# Neural-network predictions for possibly hypothetical materials (not simulated directly)

With ML-r²SCAN with HSE06 band edges, we obtain for a substitutional vanadium impurity at the silicon site in monoclinic NaSi in C2/c (in the growth regime where the defect forms most readily) (remark: further charges may be stable) an E_form (E_F at midgap) of 2.29 eV.
Calculations on a substitutional chlorine impurity at the oxygen site (Cl_O) in tetragonal VScO₄ in I4₁/a (in the growth regime where the defect forms most readily) with ML-r²SCAN with HSE06 band edges (remark: further charges may be stable) yield an E_form (E_F at midgap) of 1.42 eV.
With ML-r²SCAN+rVV10 with HSE06 band edges, we obtain for a substitutional nickel impurity at the gallium site (NiGa) in luzonite-type Ga₃InAs₄ (in the growth regime where the defect forms most readily) (remark: further charges may be stable) an E_form (E_F at midgap) of 1.25 eV.
With an ML model of the study of a defect (r²SCAN, against HSE06's band edges), we obtain for a substitutional titanium impurity at the aluminum site (TiAl) in monoclinic Al₃YN₄ in Cm (remark: further charges may be stable) a defect formation energy E_f (E_F at midgap, most favorable chemical potentials) of -0.33 eV.
Calculations on a substitutional magnesium impurity at the aluminum site (MgAl) in monoclinic ScPb₃Al₂ZnAgN₈ in Pc with an ML model of the study of a defect (r²SCAN, against HSE06's band edges) (remark: further charges may be stable) yield a defect formation energy E_f (E_F at midgap, most favorable chemical potentials) of 1.10 eV.
With ML-r²SCAN with HSE06 band edges, we obtain for a substitutional nitrogen impurity at the oxygen site (NO) in tetragonal Zn₄CdO₅ in I4̄m2 (in the growth regime where the defect forms most readily) (remark: further charges may be stable) an E_form (E_F at midgap) of 3.02 eV.
With ML-r²SCAN+rVV10 with HSE06 band edges, we obtain for a selenium antisite on the indium site (SeIn) in trigonal InFeSe₃ in P3m1 (in the growth regime where the defect forms most readily) (remark: further charges may be stable) an E_form (E_F at midgap) of 0.93 eV.
Calculations on a cadmium-site vacancy (VCd) in tetragonal MgCdO₂ in P4̄m2 (in the growth regime where the defect forms most readily) with ML-r²SCAN with HSE06 band edges (remark: further charges may be stable) yield an E_form (E_F at midgap) of 4.28 eV.
Calculations on interstitial sulfur (Sᵢ) in rhombohedral SnCaF₆ in R3̄ (in the growth regime where the defect forms most readily) with ML-r²SCAN with HSE06 band edges (remark: further charges may be stable) yield an E_form (E_F at midgap) of 2.54 eV.
Calculations on a tin-site vacancy (VSn) in monoclinic SnCdRbCs in P2₁/m (in the growth regime where the defect forms most readily) with ML-r²SCAN with HSE06 band edges (remark: further charges may be stable) yield an E_form (E_F at midgap) of 0.94 eV.
With an ML model of the study of a defect (r²SCAN+rVV10, against HSE06's band edges), we obtain for a native aluminum interstitial (Alᵢ) in orthorhombic Al₂MgS₄ in Cmcm (remark: further charges may be stable) a defect formation energy E_f (E_F at midgap, most favorable chemical potentials) of 1.23 eV.
With ML-r²SCAN with HSE06 band edges, we obtain for a substitutional zirconium impurity at the neodymium site (ZrNd) in tetragonal AlNdP₂ in P4̄m2 (in the growth regime where the defect forms most readily) (remark: further charges may be stable) an E_form (E_F at midgap) of 0.55 eV.
With ML-r²SCAN with HSE06 band edges, we obtain for a substitutional zirconium impurity at the terbium site (ZrTb) in monoclinic Tb₃ONSe₂ in C2/m (in the growth regime where the defect forms most readily) (remark: further charges may be stable) an E_form (E_F at midgap) of -0.08 eV.
With ML-r²SCAN with HSE06 band edges, we obtain for Fe on Zn's site in CaZnSi2O6 in C2/c (in the growth that favours it most) (remark: further charges may be stable) an E_form (E_F at midgap) of 0.00 eV.
Calculations on a substitutional germanium impurity at the indium site (GeIn) in monoclinic In₂Na₂Se₃S in C2 (in the growth regime where the defect forms most readily) with ML-r²SCAN with HSE06 band edges (remark: further charges may be stable) yield an E_form (E_F at midgap) of 0.31 eV.
Calculations on a substitutional beryllium impurity at the titanium site (BeTi) in tetragonal TiCdO₃ in I4/m with an ML model of the study of a defect (r²SCAN, against HSE06's band edges) (remark: further charges may be stable) yield a defect formation energy E_f (E_F at midgap, most favorable chemical potentials) of 1.94 eV.
With ML-r²SCAN with HSE06 band edges, we obtain for a native magnesium interstitial (Mgᵢ) in antifluorite Mg₂C (in the growth regime where the defect forms most readily) (remark: further charges may be stable) an E_form (E_F at midgap) of 2.78 eV.
With ML-r²SCAN with HSE06 band edges, we obtain for interstitial hydrogen (Hᵢ) in orthorhombic Al₂Ca₂O₅ in Ima2 (in the growth regime where the defect forms most readily) (remark: further charges may be stable) an E_form (E_F at midgap) of 1.45 eV.
With ML-r²SCAN with HSE06 band edges, we obtain for C on O's site in EuHf6WO16 in P1 (in the growth that favours it most) (remark: further charges may be stable) an E_form (E_F at midgap) of 3.62 eV.
Calculations on a substitutional europium impurity at the bismuth site (EuBi) in tetragonal Bi₄Ni₄Hf₃ in I4̄2m (in the growth regime where the defect forms most readily) with ML-r²SCAN with HSE06 band edges (remark: further charges may be stable) yield an E_form (E_F at midgap) of 2.43 eV.
With ML-r²SCAN with HSE06 band edges, we obtain for interstitial sulfur (Sᵢ) in trigonal SiC in P3m1 (in the growth regime where the defect forms most readily) (remark: further charges may be stable) an E_form (E_F at midgap) of 7.79 eV.
Calculations on a substitutional iridium impurity at the tungsten site (IrW) in orthorhombic MoWS₄ in Cmm2 (in the growth regime where the defect forms most readily) with ML-r²SCAN+rVV10 with HSE06 band edges (remark: further charges may be stable) yield an E_form (E_F at midgap) of 2.55 eV.
With ML-r²SCAN with HSE06 band edges, we obtain for a substitutional lithium impurity at the barium site (LiBa) in cubic ZrBaO₃ in Pm3̄m (in the growth regime where the defect forms most readily) (remark: further charges may be stable) an E_form (E_F at midgap) of 0.63 eV.
With ML-r²SCAN with HSE06 band edges, we obtain for a substitutional hafnium impurity at the scandium site (HfSc) in orthorhombic ScY₃O₆ in Cmc2₁ (in the growth regime where the defect forms most readily) (remark: further charges may be stable) an E_form (E_F at midgap) of -1.37 eV.
With ML-r²SCAN with HSE06 band edges, we obtain for a tin-site vacancy (VSn) in tetragonal SnIn₂CdP₄ in I4̄2m (in the growth regime where the defect forms most readily) (remark: further charges may be stable) an E_form (E_F at midgap) of 2.21 eV.
With an ML model of the study of a defect (r²SCAN+rVV10, against HSE06's band edges), we obtain for interstitial Br in Hf3Pd3Sb4 in I-43d (remark: further charges may be stable) a defect formation energy E_f (E_F at midgap, most favorable chemical potentials) of 3.43 eV.
Calculations on interstitial magnesium (Mgᵢ) in cubic SnNiHf in F4̄3m (in the growth regime where the defect forms most readily) with ML-r²SCAN with HSE06 band edges (remark: further charges may be stable) yield an E_form (E_F at midgap) of 2.47 eV.
With an ML model of the study of a defect (r²SCAN, against HSE06's band edges), we obtain for interstitial hydrogen (Hᵢ) in triclinic CuGe₁₂Si₁₆P₃ in P1 (remark: further charges may be stable) a defect formation energy E_f (E_F at midgap, most favorable chemical potentials) of 1.24 eV.
Calculations on interstitial Rh in BaRh4S8 in C2/m (in the growth that favours it most) with ML-r²SCAN+rVV10 with HSE06 band edges (remark: further charges may be stable) yield an E_form (E_F at midgap) of 2.04 eV.
With ML-r²SCAN+rVV10 with HSE06 band edges, we obtain for a substitutional aluminum impurity at the germanium site (AlGe) in rhombohedral GeTe in R3m (in the growth regime where the defect forms most readily) (remark: further charges may be stable) an E_form (E_F at midgap) of 1.04 eV.
With ML-r²SCAN+rVV10 with HSE06 band edges, we obtain for a tellurium-site vacancy (VTe) in hexagonal CdTe in P6₃mc (in the growth regime where the defect forms most readily) (remark: further charges may be stable) an E_form (E_F at midgap) of 1.70 eV.
With an ML model of the study of a defect (r²SCAN, against HSE06's band edges), we obtain for interstitial H in LuTaO4 in P2/c (remark: further charges may be stable) a defect formation energy E_f (E_F at midgap, most favorable chemical potentials) of 0.98 eV.